# Neural-network predictions for materials that may not exist (not first-principles results)

amorphous silicon aluminum oxynitride (Si$_{0.68}$Al$_{0.32}$O$_{1.12}$N$_{0.48}$) / ML-r²SCAN+rVV10 (remark: a learned potential made the glass) / formation energy: -2.38 eV/atom